Values estimated by a neural network for possibly hypothetical materials (not calculations)

ML-r2SCAN with hybrid band edges run on amorphous Ga2Sr2O5 on GaN (remark: a learned potential made the glass; this method failed a lab check) finished: conduction-edge offset (insulator relative to the semiconductor) = 1.15 eV
ML-r2SCAN meta-GGA run on Ho4Al2Fe3Si13Au6 in Pnma, (021)-oriented surface finished: surface energy per unit area = 1.30 J m-2
ML-r2SCAN meta-GGA run on IrCo2Sr3 in P4/mmm finished: K_0 = 35.7 GPa
ML-r2SCAN meta-GGA run on BaCa12Pb2Se15 in R3m finished: formation energy per atom = -2.08 eV/atom
ML-r2SCAN meta-GGA run on amorphous Ti66Si24Ni10 (remark: a learned potential made the glass; the modulus is about 15% above a fully relaxed glass's) finished: Young's modulus E = 137 GPa
ML-HSE06 on a learned potential's paths run on NbSi4 in C2/c, silicon vacancy (V_Si) diffusion, path: the easiest finished: barrier height for migration = 0.31 eV
ML-r2SCAN+rVV10 run on non-crystalline Zn0.56In0.24Pb0.2O1.12 (remark: a learned potential made the glass) finished: formation energy per atom = -1.60 eV/atom
ML-r2SCAN meta-GGA run on In5AgY6 in Cmmm, (110)-oriented surface finished: E_ads of NH3 (r2SCAN) = -1.13 eV
an ML model of a learned potential run on non-crystalline Ga46Sb5Te49 finished: mass per unit volume = 5.14 g/cm3
ML-r2SCAN meta-GGA run on CeSr4N4 in C2/m, (201)-oriented surface finished: surface energy per unit area = 0.58 J m-2
ML-r2SCAN+D3 run on non-crystalline Ge15Se18Si20Te47 (remark: a learned potential made the glass) finished: formation energy per atom = -0.05 eV/atom
ML-r2SCAN meta-GGA run on W with Bi in solid solution (750 K) finished: grain boundary segregation free energy = -2.32 eV
an ML model of the study of adsorption in HSE06+D4 (starting from r2SCAN's structures) run on CdMg2TeSe2 in Cmc21, (110)-oriented surface finished: E_ads(H) from HSE06+D4 = 1.66 eV
ML-r2SCAN+rVV10 run on tetragonal BaNb4O6(001) covered by body-centered tetragonal In(110) (remark: this method failed a lab check) finished: work of separation per unit area = 0.89 J m-2
ML-r2SCAN+rVV10 run on non-crystalline Y0.6La0.27Al0.13OxNy (N/(N+O) = 0.14) (remark: a learned potential made the glass) finished: Young's modulus E = 97 GPa
ML-r2SCAN+rVV10 run on Ag2GaInCd4Se8 in C2/c, neutral selenium vacancy, Se-rich finished: ΔE_f = 2.12 eV
ML-r2SCAN with HSE06 band edges run on ErS on O-terminated diamond(110) (remark: this method failed a lab check; 4f levels left out) finished: Schottky barrier height for electrons = 3.76 eV
ML-HSE06 hybrid DFT run on Ti2AlIn3S10 in Cm finished: estimated bandgap = 1.39 eV
ML-r2SCAN+rVV10 run on Y10Nb4O25 in Pm, (101) surface finished: surface energy per unit area = 1.20 J m-2
ML-r2SCAN meta-GGA run on MoPt31S32 in Imm2, (011)-oriented surface finished: surface energy per unit area = 1.05 J m-2
ML-r2SCAN+rVV10 run on BL As2SeS2 (remark: this method failed a lab check) finished: separation energy per unit area = 0.294 J m-2
ML-r2SCAN+rVV10 with HSE06 band edges run on P63/mmc Ru2B3(10-10) on R-3c Ga2O3(01-12) (remark: this method failed a lab check) finished: Schottky barrier height for electrons = 0.89 eV
ML-r2SCAN meta-GGA run on non-crystalline Al0.75Ta0.25O1.75 (remark: a learned potential made the glass) finished: formation energy per atom = -3.07 eV/atom
ML-r2SCAN+U run on Sc2NiSbO6 in I212121 finished: m_h = 8.4 mₑ
ML-r2SCAN+rVV10 run on amorphous 74WO3-10.5Bi2O3-15.5SiO2 (mol%) (remark: a learned potential made the glass) finished: formation energy per atom = -2.23 eV/atom
ML-r2SCAN+rVV10 run on amorphous Ta51Bi32Si17 oxide (remark: a learned potential made the glass) finished: density (d) = 7.20 g/cm3
ML-r2SCAN meta-GGA run on BaCa5Ag6 in Cmmm finished: plasma frequency ω_p = 4.71 eV
ML-r2SCAN+rVV10 run on C28H28N2O4 in Cc finished: modulus of rigidity = 5.3 GPa
ML-HSE06 hybrid DFT run on TiSiC2 in Pna21, (010) surface, from the bulk band edges finished: ionization potential (IP) = 5.30 eV
ML-r2SCAN meta-GGA run on Rb2NaIn2AlTe6 in C2 finished: estimated bandgap = 1.96 eV
ML-r2SCAN meta-GGA run on Y5TeSe4 in R-3m finished: estimated bandgap = 0.00 eV
ML-HSE06 hybrid DFT run on Cu2Sr2TeSeBr2 in P4mm finished: optical permittivity ε_opt = 5.32